Machine-learning estimates for possibly hypothetical materials (not simulated directly).

When the Ge$_{2}$ON$_{2}$(110)/YOF(0001) heterojunction is calculated with ML-r2SCAN+rVV10 with HSE06 band edges, the valence offset (film less substrate) is 0.68 eV.